Source of all values: a machine-learned model estimating the named method's output, not calculations or measurements. Some random noise has been added.

Estimated pairwise binding energy for an interstitial Cr atom next to the Li_Ge substitutional defect in SiGe, ordered as zinc blende (the real alloy is random) (remark: all defects neutral) (surrogate HSE06): 2.5 eV.
With the surrogate HSE06 functional, the pair binding strength (energy by which the neutral pair lies below its separate neutral constituents) for the 1NN complex of Ag at a site normally held by Si with La at a site normally held by Si in SiGe, ordered as zinc blende (the real alloy is random) works out to about 1.1 eV.
We report the surrogate HSE06 neutral-pair binding energy for the N_i defect and Ga substituting for Si side by side in SiGe (F-43m) as 0.87 eV.
We report the surrogate HSE06 neutral-state binding energy for Pd at a site normally held by Si with a single Ag atom replacing Ge as its nearest neighbour in SiGe (F-43m) as 1.0 eV.
What does surrogate HSE06 give for the interstitial trapping energy (energy before capture minus energy after, neutral charge states throughout) of a single Hf interstitial trapped by a vacancy with two Bi on neighbouring lattice sites in silicon? 2.2 eV.
Surrogate HSE06 interstitial binding energy (relative to the existing neutral cluster and a distant neutral interstitial, positive if bound) for an interstitial Au atom attached to the Sb3V cluster in silicon: 3.5 eV.
The table lists the surrogate HSE06 interstitial trapping energy (energy before capture minus energy after, neutral charge states throughout) for the Cu interstitial bound to the dopant-decorated vacancy Ga2V in Ge as 3.0 eV.
Entry for the 1NN complex of a single vacancy with an interstitial Ru atom in silicon: surrogate HSE06 pairing energy (isolated neutral defects minus neutral pair, positive if bound) = about 4.20 eV.
Going by surrogate HSE06, the overall cluster binding energy (all species neutral, positive when more stable than the fully separated parts) for a dopant-vacancy complex of composition ZnAl2V in silicon should be 4.21 eV.
The complex binding energy (sum of the two neutral formation energies minus that of the neutral pair) that surrogate HSE06 assigns to one Fe atom in place of a host Si atom as a nearest neighbour of the Zn-on-Si substitution in SiGe (F-43m) is 0.4 eV.
For the 1NN complex of one S atom in place of a host Ge atom with an extra O atom between lattice sites in SiGe, the pair binding energy (energy of the isolated neutral defects minus that of the neutral pair) at the surrogate HSE06 level of theory is 1.6 eV.
Modelling germanium containing vanadium at an interstitial site attached to a vacancy whose nearest neighbours include four Be with surrogate HSE06, one finds that the incremental binding energy (separate cluster and interstitial minus the combined complex, all neutral) is 1.95 eV.
Turning to an interstitial Mn atom trapped by the SbV complex in silicon (remark: all defects neutral), the surrogate HSE06 incremental interstitial binding energy amounts to 3.2 eV.
Surrogate HSE06 | Pt on the Ge sublattice with interstitial F as its nearest neighbour in SiGe (F-43m) | neutral complex binding energy | about 0.5 eV
In the case of the nearest-neighbour configuration of O occupying one Si site and the S_i defect in SiGe, ordered as zinc blende (the real alloy is random) (remark: all defects neutral), the defect-defect binding energy from surrogate HSE06 is 2.83 eV.
The surrogate HSE06 prediction for the pair binding energy of a single B interstitial and one Mo atom in an interstitial position side by side in Si (remark: all defects neutral) is 1.5 eV.
